CaBa8B6N12 [Pm-3m]
functional: ML-r2SCAN
minimum phonon thermal conductivity: 0.802 W/(m·K)

CrSbSe2 [P-3m1]
functional: ML-r2SCAN
DOS-weighted average phonon frequency ωav: 149 1/cm

InRhHf4 [P4/mmm]
functional: ML-r2SCAN
ρ0λ along the best axis: 12.7 ×10⁻¹⁶ Ω m²

Pt7Ru3Co5VMn2 [P3m1]
functional: ML-r2SCAN
spin polarization of the current: 8 %